Rough figures, taken from calculations and perturbed at random.

In the approximate DFT-r2SCAN description of a Σ7(123) grain boundary in Mo with P at interstitial site 1 and Cl substituted at the loose site, the segregation energy per defect is about -1.95 eV.
Here the segregation energy per defect for a (10$\bar{1}$1) grain boundary in Ru with interstitial C at site 3 is given by approximate DFT-r2SCAN as about -0.74 eV.
The predicted segregation energy per defect for a (21$\bar{3}$0) grain boundary in Ru with interstitial S at site 1, using approximate LDA (VASP, on a learned potential's structure, mesh ang: 32), is about -2.78 eV.
Method: approximate DFT-r2SCAN; property: segregation energy per defect; structure: the S–O co-doped Σ13(510) boundary of molybdenum (S in interstice 1, O in interstice 2); value: about -2.79 eV.
Within approximate DFT-r2SCAN, the segregation energy per defect for the Cu Σ11(113) grain boundary with C at interstitial sites 1 and 3 (4-fold supercell) comes to about -0.48 eV.
Here the segregation energy per defect for a Σ5(310) grain boundary in Cu with C at interstitial site 1 and substitutional S at the tight site is given by approximate r²SCAN (Ansatz, relaxing) as about -1.0 eV.
We report the approximate DFT-r2SCAN segregation energy per defect for a (11$\bar{2}$1) grain boundary in Ru with interstitial O at site 1 as about -0.62 eV.
The entry for a Σ3(111) grain boundary in Cu with B for its roomy atom records the approximate r²SCAN (Ansatz, relaxing) segregation energy per defect as about -0.39 eV.
Checked the approximate LDA (VASP, on a learned potential's structure, mesh ang: 32) segregation energy per defect for a Σ11(332) grain boundary in Cu with S for its roomy atom and got -0.3 eV.
For the segregation energy per defect of a Σ11(113) grain boundary in Ir with substitutional P at the loose site, approximate r²SCAN (VASP, on a learned potential's structure, cutoff ev: 450, mesh ang: 32) yields -1.57 eV.
With approximate r²SCAN (VASP, on a learned potential's structure, cutoff ev: 450, mesh ang: 32, semicore: True), the segregation energy per defect for a (10-11) grain boundary in Ru with C in hole 3 and C for its roomy atom, in a 2-fold cell is about 0.25 eV.
The segregation energy per defect that approximate r²SCAN (Ansatz, on a learned potential's structure, cutoff ev: 650, mesh ang: 48) assigns to a Σ = 3 (112) boundary in molybdenum with one O_Mo per 2× cell at the site of large free volume is -0.08 eV.
Entry for a Σ5 (100) twist boundary in copper with the atom at the spacious site removed: approximate HSE06 (Ansatz, on a learned potential's structure, coarse mesh) segregation energy per defect = about -1.20 eV.
Note on a Σ5(210) grain boundary in Co with B in hole 1: segregation energy per defect with approximate DFT-r2SCAN is about -2.46 eV.
[approximate DFT-r2SCAN] The segregation energy per defect for the Mo Σ5(210) grain boundary with S at interstitial site 1 is -2.79 eV.
Approximate r²SCAN (Ansatz, on a learned potential's structure, mesh ang: 32) predicts the segregation energy per defect for Mo Σ3(111) GB + S (interstitial, site 2) to be -2.5 eV.
[approximate r²SCAN (VASP, on a learned potential's structure, cutoff ev: 450, grain ang: 14, mesh ang: 32, relaxed ang: 9, semicore: True)] The segregation energy per defect for a Σ11(113) Rh grain boundary with O segregated to interstitial site 1 is about -1.08 eV.
